Approximate values from a learned model for known or invented materials (not first-principles results).

Formula & Theory & Remark & Density (d) [g/cc] \\
\hline
a-In9Se17Sn18Te56 & ML-r2SCAN+rVV10 & a learned potential made the glass & 5.77 \\
amorphous Sn92Ta8 oxide & ML-r2SCAN+rVV10 & a learned potential made the glass & 6.69 \\